Estimated by a model fitted to DFT

[ML-predicted r2SCAN+rVV10] hexagonal Mo2GaC (0001) on perovskite PrScO3 (100) (remark: this method failed a lab check: work of separation): work of separation = 2.2 J/m²
[ML-predicted r2SCAN+rVV10] rutile RuO2 (110) on hexagonal BN (0001) (remark: this method failed a lab check: work of separation): work of separation = 0.5 J/m²
[ML-predicted r2SCAN+rVV10] I4/mcm Cr5B3(001) on I-42m Cu2ZnGeSe4(001) (remark: this method failed a lab check: work of separation): work of separation = 3.4 J/m²
[ML-predicted r2SCAN+rVV10] hexagonal MgB2 (10-11) on cubic MgAu (100): work of separation = 2.1 J/m²
[ML-predicted r2SCAN+rVV10] Ce (111)–LiTaO3 (10−10) (lithium niobate structure) interface (remark: this method failed a lab check: a work of adhesion's change between two substrates): work of separation = 1.9 J/m²
[ML-predicted r2SCAN+rVV10] I4/mmm TaNi2(110) on P63/mmc CuS(0001): work of separation = 2.8 J/m²
[ML-predicted r2SCAN+rVV10] Fddd TiGe2(010) on Pna21 LiB3O5(210) (remark: this method failed a lab check: work of separation): work of separation = 0.7 J/m²
[ML-predicted r2SCAN+rVV10] cubic MgAg (100) on tetragonal Zr2Si (001): work of separation = 2.8 J/m²